Estimated by a model fitted to DFT

With ML-r2SCAN+rVV10, we obtain for K(110) on top of Ti-ended Ti₅Si₃(0001) (remark: this method has passed no lab check, and failed one on pairs that react) a W_sep of 0.8 J/m2.

Calculations on a tetragonal Sn(110)/monoclinic MgV₂O₆(001) junction with ML-r2SCAN+rVV10 (remark: this method failed a lab check: work of separation) yield a W_sep of 0.4 J/m2.

Calculations on a rhombohedral LaAlO₃(0001)/rhombohedral NaBiO₃(0001) junction with ML-r2SCAN+rVV10 yield a W_sep of 0.9 J/m2.

Calculations on a rhombohedral Sb₂Te₃(0001)/cubic BeSe(100) junction with ML-r2SCAN+rVV10 yield a W_sep of 0.3 J/m2.

Calculations on Pm-3m Ni3Si(110) on Fm-3m PbS(110) with ML-r2SCAN+rVV10 (remark: this method failed a lab check: work of separation) yield a W_sep of 2.2 J/m2.

Calculations on a hexagonal Ti₅Si₃(10-11)/orthorhombic Ti₃B₄(001) junction with ML-r2SCAN+rVV10 yield a W_sep of 3.7 J/m2.

With ML-r2SCAN+rVV10, we obtain for a tetragonal TaO₂(110)/rhombohedral Pt₃Te₄(0001) junction a W_sep of 0.6 J/m2.

With ML-r2SCAN+rVV10, we obtain for a tetragonal CsAgO(110)/palmierite-type Ba₃V₂O₈(01-15) junction a W_sep of 0.5 J/m2.

Calculations on a CrB-type TaB(111)/D03 LaMg₃(111) junction with ML-r2SCAN+rVV10 yield a W_sep of 2.7 J/m2.

Calculations on P63/mmc Tb(0001) on Fddd RuAl2(001) with ML-r2SCAN+rVV10 (remark: this method failed a lab check: work of separation) yield a W_sep of 3.1 J/m2.

With ML-r2SCAN+rVV10, we obtain for a rhombohedral PdCoO₂(01-12)/orthorhombic BaPd(111) junction a W_sep of 1.9 J/m2.

With ML-r2SCAN+rVV10, we obtain for R-3m As(0001) on I4/mmm NbPd3(101) a W_sep of 3 J/m2.